Estimates, from a fitted model

# ML-estimated formation energy [eV/atom]; ML-estimated Debye temperature [kelvins]; ML-estimated atomic volume [Å³]
Pnma O3RhYb: -2.31 395 11.06
Ag2BrF2K: -1.49 177 19.95
BiSn3: -0.06 146 28.7
GdAg4: -0.17 202 19.71
Er2O2Te: -3.22 268 18.74
Li3SbSe3: -0.99 217 22.1
P2_12_12_1 Br5Cs3Pb: -1.68 105 41.9
RbBrF4 (rubidium tetrafluoridobromate(III)): -1.68 165 18.88
YBr2 (yttrium dibromide): -1.93 180 30.3
Fm-3m AsIn2: -0.11 167 25.1
NbPt2.94Ni0.06: -0.59 302 15.29
Ag2MnS4Sn: -0.51 210 23.4
Au2Y: -0.81 234 20.3
MoNi2O5: -1.63 458 11.24
Ta0.94Pt1.06: -0.67 291 16.18
I4/mmm BeH4Rb2: -0.35 256 18.04
BrO6: 0.10 197 15.48
GdNi4.9Co0.1: -0.28 372 13.69
Tb0.9Ru0.1P: -1.57 319 22.0
BrLiO3: -0.74 322 13.27
Cu2Ga: -0.10 340 12.87
CaZn12: -0.17 357 16.08
EuBr3 (europium tribromide): -2.03 149 30.1
FeF4: -2.03 291 12.87